Estimated by a model fitted to DFT

Task: estimate the ML-predicted r2SCAN+rVV10 result for Pm-3m Sr3SnO(110) on P63/mmc Ti(0001).
Answer: ideal work of separation 1.31 J m-2

Task: estimate the ML-predicted r2SCAN+rVV10 result for a tetragonal Zr3Te(100)/CrB-type nickel monoboride (110) stack.
Answer: ideal work of separation 3.94 J m-2

Task: estimate the ML-predicted r2SCAN+rVV10 result for a mullite-type Bi2Al4O9(100)/tetragonal copper aluminum disulfide (101) stack.
Answer: ideal work of separation 0.75 J m-2

Q: What does ML-predicted r2SCAN+rVV10 give for an orthorhombic vanadium monoboride (010)/c-BN(110) stack (remark: this method failed a lab check: work of separation)?
A: The ideal work of separation is 2.54 J m-2.

Q: What does ML-predicted r2SCAN+rVV10 give for an orthorhombic Sr2SnS4(100)/cubic zirconium oxysulfide (110) stack?
A: The ideal work of separation is 0.77 J m-2.

Task: estimate the ML-predicted r2SCAN+rVV10 result for a cubic trimolybdenum silicide (111)/rhombohedral zirconium dichloride (0001) stack (remark: this method failed a lab check: work of separation).
Answer: ideal work of separation 0.63 J m-2

Q: What does ML-predicted r2SCAN+rVV10 give for P63/mmc C(0001) on Pn-3m Cu2O(110) (remark: this method failed a lab check: work of separation)?
A: The ideal work of separation is 0.65 J m-2.

Task: estimate the ML-predicted r2SCAN+rVV10 result for Fm-3m Au(110) on Fd-3m LiZn(110).
Answer: ideal work of separation 2.72 J m-2

Task: estimate the ML-predicted r2SCAN+rVV10 result for a β-BaCu4S3(011)/tetragonal barium titanate (210) stack.
Answer: ideal work of separation 1.1 J m-2

Task: estimate the ML-predicted r2SCAN+rVV10 result for Fm-3m Co2MnSi(111) on Immm Nb3B4(001).
Answer: ideal work of separation 4.88 J m-2

Q: What does ML-predicted r2SCAN+rVV10 give for a tetragonal Ta2Ni(110)/orthorhombic hafnium disilicide (010) stack?
A: The ideal work of separation is 5.04 J m-2.

Task: estimate the ML-predicted r2SCAN+rVV10 result for a cubic strontium zirconate (110)/tetragonal bismuth oxyselenide (103) stack.
Answer: ideal work of separation 1.43 J m-2

Q: What does ML-predicted r2SCAN+rVV10 give for I4/mmm WSi2(001) on Pm-3m PdCu3(100)?
A: The ideal work of separation is 3.91 J m-2.

Task: estimate the ML-predicted r2SCAN+rVV10 result for I4/mmm Cs2HgO2(101) on P-3m1 MgCl2(0001).
Answer: ideal work of separation 0.13 J m-2

Q: What does ML-predicted r2SCAN+rVV10 give for a hexagonal cadmium sulfide (10-10)/orthorhombic indium phosphate (010) stack?
A: The ideal work of separation is 0.61 J m-2.

Task: estimate the ML-predicted r2SCAN+rVV10 result for a hexagonal Ta4AlC3(0001)/orthorhombic RbO(013) stack (remark: this method failed a lab check: work of separation).
Answer: ideal work of separation 0.32 J m-2